Output of a DFT surrogate for real and hypothetical materials.

compound & symmetry & method & estimated band gap [eV] \\
\hline
Rb3BiTeCl10 & P2_1/c, monoclinic & ML-HSE06 hybrid DFT & 3.67 \\
Cu3AlAs2 & P31m, trigonal & ML-HSE06 hybrid DFT & 0.00 \\